Output of a DFT surrogate for real and hypothetical materials (not calculations):

When Tl2Mn2VSe4 (C2/m, no. 12) is calculated with ML-r2SCAN, the valence-band hole effective mass is 4 m0.
When amorphous SiO2/HfO2 with an oxide layer of 50% Ta and 50% P is calculated with ML-r2SCAN (remark: a learned potential made the glass; this method failed a lab check; the HfO2 is largely crystalline), the gate threshold voltage shift is -0.41 V.